Ti(0001) contact to monolayer PdSe2 by ML-r2SCAN+rVV10 with HSE06 band edges (remark: this method failed a lab check) => electron barrier 1.20 eV
graphite contact to monolayer SnS2 by ML-r2SCAN+rVV10 with HSE06 band edges (remark: this method failed a lab check) => electron barrier 0.25 eV